Estimates for ideal, clean interfaces

formula & functional & remark & work of separation W_sep [J/m2] \\
\hline
P63/mmc V2AlC(10-10) on Im-3m Li(110) & ML-r2SCAN+rVV10 & - & 1.63 \\
trigonal Ta2C(0001) covered by tetragonal PaAs2(001) & ML-r2SCAN+rVV10 & - & 3.41 \\
tetragonal NbBO4(100) covered by cubic CoSi2(111) & ML-r2SCAN+rVV10 & this method failed a lab check: work of separation & 1.51 \\
cubic TmN(100) covered by tetragonal Bi2MgO6(110) & ML-r2SCAN+rVV10 & - & 2.94 \\
monoclinic Ta2O5(100) covered by tetragonal Ta2B(101) & ML-r2SCAN+rVV10 & this method failed a lab check: work of separation & 2.76 \\
orthorhombic Pd7Se4(010) covered by orthorhombic PdGe(101) & ML-r2SCAN+rVV10 & - & 2.31 \\
cubic RbCaF3(110) covered by cubic ErMg(110) & ML-r2SCAN+rVV10 & this method failed a lab check: work of separation & 1.06 \\
orthorhombic SrBi2Ta2O9(100) covered by cubic Co2MnGe(110) & ML-r2SCAN+rVV10 & this method failed a lab check: work of separation & 1.74 \\
orthorhombic K2PtS2(001) covered by hexagonal AlTi4N3(0001) & ML-r2SCAN+rVV10 & this method failed a lab check: work of separation & 0.47 \\
P63/mcm Sc5Si3(10-10) on Pnma SrNbO3(100) & ML-r2SCAN+rVV10 & - & 2.24 \\
orthorhombic MoGe2(001) covered by hexagonal Tl(0001) & ML-r2SCAN+rVV10 & - & 1.81 \\
monoclinic As2Te3(100) covered by monoclinic Gd3BiO3(20-1) & ML-r2SCAN+rVV10 & - & 1.2 \\
trigonal ZrSe2(0001) covered by tetragonal W5Si3(110) & ML-r2SCAN+rVV10 & this method failed a lab check: work of separation & 1.08 \\
Fe(110) coating on BeAl2O4(101) (olivine type) & ML-r2SCAN+rVV10 & this method failed a lab check: a work of adhesion's change between two substrates & 1.5 \\
tetragonal Ta5Ge3(110) covered by cubic MgAg(100) & ML-r2SCAN+rVV10 & - & 2.52 \\
tetragonal TaNi2(001) covered by cubic ZrRu(100) & ML-r2SCAN+rVV10 & - & 5.58 \\